Estimates from a network trained on simulations for materials that may not exist.

CaFe2O4-type CaCo2O4, C-for-O substitution (CO) by ML-r²SCAN with HSE06 band edges (remark: further charges may be stable) -> donor level (0/+) above Ev 1.7 eV
arsenic telluride [C2/m], S-for-As substitution (SAs) by ML-r²SCAN+rVV10 with HSE06 band edges (remark: further charges may be stable) -> donor level (0/+) above Ev 0.4 eV
CaSiAs2S6 [P21/c], Pr-for-As substitution (PrAs) by ML-r²SCAN with HSE06 band edges (remark: further charges may be stable; 4f levels left out) -> donor level (0/+) above Ev 0.5 eV
Ba2HfO4 [I4/mmm], N-for-O substitution (NO) by ML-HSE06 (remark: further charges may be stable) -> donor level (0/+) above Ev 1.4 eV
SiC [R3m], P on C's site by ML-r²SCAN with HSE06 band edges (remark: further charges may be stable) -> donor level (0/+) above Ev 2.7 eV
perovskite lanthanum lutetium oxide, Y-for-Lu substitution (YLu) by ML-HSE06 (remark: further charges may be stable) -> donor level (0/+) above Ev 0.4 eV
ordered Mg0.25Cd0.75S [P-43m], interstitial Cd (Cd(i)) by ML-HSE06 (remark: further charges may be stable) -> donor level (0/+) above Ev 2.5 eV
BaMo4O8(AsO4)2 [I-42m], F-for-O substitution (FO) by ML-HSE06 (remark: further charges may be stable) -> donor level (0/+) above Ev 1.5 eV
Sr4Sn3O10 [I4/mmm], K-for-Sr substitution (KSr) by ML-HSE06 (remark: further charges may be stable) -> donor level (0/+) above Ev 0.4 eV
Ag2MgSnS4 [I-4], Si-for-Sn substitution (SiSn) by ML-HSE06 (remark: further charges may be stable) -> donor level (0/+) above Ev 0.0 eV
Zn4As6N12S [I-43m], S-on-Zn antisite defect (SZn) by ML-HSE06 (remark: further charges may be stable) -> donor level (0/+) above Ev 1.3 eV
Mg2SnSiP4 [I-4], P vacancy by ML-HSE06 (remark: further charges may be stable) -> donor level (0/+) above Ev 1.2 eV
Sr3LaRhO6 [R-3c], F-for-O substitution (FO) by ML-HSE06 (remark: further charges may be stable) -> donor level (0/+) above Ev 2.2 eV
SbIrS [P213], Cl on S's site by ML-r²SCAN with HSE06 band edges (remark: further charges may be stable) -> donor level (0/+) above Ev 1.9 eV
Ba2Sc2O5 [C2/m], Cl-for-O substitution (ClO) by ML-HSE06 (remark: further charges may be stable) -> donor level (0/+) above Ev 4.2 eV
MgGeSe2 [P-3m1], Sb on Ge's site by ML-DD-RSH-CAM (remark: further charges may be stable) -> donor level (0/+) above Ev 1.0 eV